* RuGe [P2₁3], nickel replacing germanium (NiGe), growth conditions most conducive to defect formation: ML-r2SCAN with HSE06 band edges (remark: further charges may be stable) formation energy with Fermi level in mid gap 1.26 eV
* glassy Si-La-O-N (cation ratio Si:La = 82:18, N/(N+O) = 0.27): ML-r²SCAN (remark: a learned potential made the glass) predicted gap with tail states 3.43 eV
* monoclinic Lu₂WO₆(001) with a tetragonal Mo₃B₂(100) overlayer: ML-r2SCAN+rVV10 (remark: this method failed a lab check) work of separation 2.62 J/m²
* TaReIrAl [C2/c]: ML-r²SCAN shear modulus 146 GPa
* lithium hexafluoroplumbate (Li₂PbF₆) [P3̄m1], (0001) surface: ML-r²SCAN ionization potential 10.27 eV
* Mg₃O₂ [P3̄m1]: ML-r²SCAN formation energy -2.24 eV/atom
* cubic La₂Hf₂O₇(110) with a cubic NaI(110) overlayer: ML-r2SCAN+rVV10 (remark: this method failed a lab check) work of separation 0.46 J/m²
* Al2ZrO5 [Cmcm], (021) surface: ML-r²SCAN ionization potential 6.90 eV